Estimated by a model fitted to DFT

P21/c HfO2(10-1) on F-43m BAs(100) was studied in ML-estimated r²SCAN+rVV10, where its work of separation W$_{sep}$ equals 1.38 J/m2.

Within ML-estimated r²SCAN+rVV10, a Sc$_{5}$Si$_{3}$(0001) [P6$_{3}$/mcm]/Sb(0001) [R-3m] junction is found to have a work of separation W$_{sep}$ of 1.82 J/m2.

Within ML-estimated r²SCAN+rVV10, a PdCu$_{3}$(100) [Pm-3m]/HfS$_{3}$(001) [P2$_{1}$/m] junction (remark: this method failed a lab check: work of separation) is found to have a work of separation W$_{sep}$ of 1.45 J/m2.

Within ML-estimated r²SCAN+rVV10, a HfSe$_{2}$(0001) [P-3m1]/BiO$_{2}$(111) [C2/c] junction is found to have a work of separation W$_{sep}$ of 0.58 J/m2.

a ThN(100) [Fm-3m]/PbClF(001) [P4/nmm] junction was studied in ML-estimated r²SCAN+rVV10 (remark: this method failed a lab check: work of separation), where its work of separation W$_{sep}$ equals 0.95 J/m2.

a Co$_{2}$FeAl(100) [Fm-3m]/SrZrO$_{3}$(100) [Pm-3m] junction was studied in ML-estimated r²SCAN+rVV10 (remark: this method failed a lab check: work of separation), where its work of separation W$_{sep}$ equals 2.82 J/m2.

Fm-3m SrCl2(111) on P63mc ZnS(0001)A was studied in ML-estimated r²SCAN+rVV10, where its work of separation W$_{sep}$ equals 0.48 J/m2.

a ZrTe(10-10) [P-6m2]/TiW(111) [Fd-3m] [bcc (111)] junction was studied in ML-estimated r²SCAN+rVV10, where its work of separation W$_{sep}$ equals 1.9 J/m2.

Ca(001) bonded to Sr-terminated cubic perovskite-type SrVO$_{3}$(001) was studied in ML-estimated r²SCAN+rVV10 (remark: this method has passed no lab check, and failed one on pairs that react), where its work of separation W$_{sep}$ equals 0.85 J/m2.

Within ML-estimated r²SCAN+rVV10, a Nb(110) [Im-3m]/Ni$_{3}$B(001) [Pnma] junction is found to have a work of separation W$_{sep}$ of 4.67 J/m2.

a Cu(100) [Fm-3m]/Fe$_{2}$O$_{3}$(0001) [R-3c] junction was studied in ML-estimated r²SCAN+rVV10 (remark: this method failed a lab check: work of separation), where its work of separation W$_{sep}$ equals 1.87 J/m2.

Within ML-estimated r²SCAN+rVV10, a ZnAl$_{2}$Te$_{4}$(100) [I-4]/BaZnO$_{2}$(01-12) [P3$_{1}$21] junction is found to have a work of separation W$_{sep}$ of 0.46 J/m2.